Predictions of a model fitted to DFT for materials that may not exist (not simulated directly):

[ML-r2SCAN+rVV10 with HSE06 band edges] WO3 (001) [P4/nmm] on top of Sb2TeSe2 (0001) [R3m]: barrier height for electrons going from Sb2TeSe2 to WO3 = -1.12 eV
[ML-DFT-r2SCAN] Al7BN8 (space group Cm): highest polar longitudinal optical phonon frequency = 964 cm⁻¹
[ML-r2SCAN + spin-orbit coupling] Ba2Se5 (space group C2/m): VB spin-splitting coefficient α = 0.0000 eV Å
[ML-DFT-r2SCAN] Nb2Cu4Pt7Rh (space group P3m1): dip position in the reflection spectrum = 553 nm
[ML-r2SCAN+U+rVV10 and HSE06] SbO(OH) (space group R3m): birefringence δ = 0.155
[ML-DFT-r2SCAN] PdTaBO6 (space group P-1), neutral O vacancy, O-rich: change in net magnetisation = 0.01 Bohr magnetons
[ML-r2SCAN+U] Zn2O2(AsO4) (space group P212121): estimated band gap volume deformation potential = 0.42 eV
[ML-DFT-r2SCAN] Tl2Sn2TaO5 (space group P2/c): ε″ (interband, 1.25 eV) = 5.10
[ML-r2SCAN+rVV10] C9H10CeNS12 (space group P-1): mh* (DOS) = 10.8 m_e
[ML-DFT-r2SCAN] CrSbS (space group P213), temperature: 300 K: median mean free path of heat-carrying phonons = 172 nm
[ML-DFT-r2SCAN] Ba3Zn4 (space group R3): longitudinal sound velocity vL = 2.53 km/s
[ML-r2SCAN+rVV10] Sc3Fe5Sb4 (space group P-43m): modulus of the electron spin polarization P(EF) = 19.3 %